Crystal & Symmetry & Functional & Distance to the next conduction band [eV] \\
\hline
BaCa2As2 & P-3m1, no. 164 & ML-r2SCAN+rVV10 & 1.25 \\
V2SiF6 & Fmmm, no. 69 & ML-r2SCAN+rVV10 & 0.69 \\
Ba2PbRuO6 & Fm-3m, no. 225 & ML-r²SCAN & 0.13 \\
Rb3BaCu4As3 & P-6m2 & ML-r2SCAN+rVV10 & 0.43 \\
LiCa3UPI7 & I4132 & ML-r2SCAN+rVV10 & 0.05 \\
RbScMo2O8 & P-3m1 & ML-r2SCAN+rVV10 & 0.07 \\
Rb2CaH4 & I4/mmm, no. 139 & ML-r²SCAN & 0.53 \\
Cs3ICl2 & P-3m1, no. 164 & ML-r2SCAN+rVV10 & 0.90 \\
GaIBrCl & P-1, no. 2 & ML-r2SCAN+rVV10 & 0.32 \\
B10Ta4O25 & Pm, no. 6 & ML-r²SCAN & 0.09 \\
Ca2ZnB2S6 & P-1, no. 2 & ML-r2SCAN+rVV10 & 0.34 \\
C4H16I4N2O2Ni & P21/c, no. 14 & ML-r2SCAN+rVV10 & 0.00 \\